Machine-learning estimates, not calculations

Q: What does estimated HSE06 give for the As_La-Mn_i pair in hexagonal La2O3?
A: The binding energy of the complex formed via As_La(+2) + Mn_i(+2) → As_La–Mn_i(+4) is 0.49 eV.

Q: What does ML-predicted HSE06 give for a complex of a Si_C substitution and interstitial Li in diamond (C)?
A: The complex binding energy, Si_C(0) + Li_i(0) → Si_C–Li_i(0) is 0.49 eV.

Task: estimate the ML-estimated HSE06 result for a complex of Re substituting for Hf and Y substituting for Hf in ferroelectric orthorhombic HfO2.
Answer: binding energy (positive if they attract) (Re_Hf(+2) + Y_Hf(-1) → Re_Hf–Y_Hf(+1)) 0.45 eV

Q: What does estimated HSE06 give for a vacancy of Ga next to a vacancy of Ga in wurtzite GaN?
A: The energy released by the reaction v_Ga(-1) + v_Ga(0) → v_Ga–v_Ga(-1) is 1.04 eV.